Within ML-r²SCAN, Cs2BiSbS4 (P21/m) is found to have a bulk modulus of 21.7 GPa.

monoclinic Y₅CaSe₆ (#12) was studied in ML-r²SCAN, where its bulk modulus equals 77 GPa.

Ti7C6O (Immm) was studied in ML-r²SCAN, where its bulk modulus equals 262 GPa.

triclinic ordered K₀.₅Rb₀.₅Ag₂ (#2) was studied in ML-r²SCAN+rVV10, where its bulk modulus equals 28.4 GPa.